Surrogate-model predictions

| Compound | Case | Method | Energy gain upon Ta_Hf(-1) + Ti_Hf(-2) → Ta_Hf–Ti_Hf(-3) [eV] |
|---|---|---|---|
| monoclinic HfO2 | 1NN complex of Ta on the Hf sublattice with substitutional Ti on the Hf site | estimated HSE06 | -0.31 |